crystal & symmetry & theory & result \\
\hline
Co2 Nd1 Si4 Y1 Zr2 & No. 12 & ML-r2SCAN & elastic stiffness constant C13 55 GPa \\
La4Ag3Au2 & P-3m1 & ML-r2SCAN & width of the energy range where the principal components of Re ε differ in sign 0.000 eV \\